Machine-learning estimates, not calculations

* m-ZrO2, Ca-Cl pair (Ca_Zr–Cl_i): ML-estimated HSE06 (remark: shallow levels aren't counted) transition level ε(-/+) measured from the VBM 1.25 eV
* alpha-Al2O3 (space group R-3c), vacancy-Na pair (Vac_Al–Na_i): ML-HSE06 (remark: shallow levels aren't counted) acceptor ionization energy (-/0) 1.33 eV
* wurtzite AlN (space group P63mc), Cl on N's site next to interstitial H: surrogate HSE06 pair binding energy ((Cl_N–H_i)[+] formed from Cl_N[2+] + H_i[-], positive means attraction) 1.74 eV
* monoclinic Ga2O3, Sr-Li pair (Sr_Ga–Li_i): ML-HSE06 pair binding energy (neutral defects, positive means attraction) 3.91 eV